monolayer WSSe (Se side down) on In(101) by ML-r²SCAN+rVV10 → unrelaxed work of separation 0.40 J/m²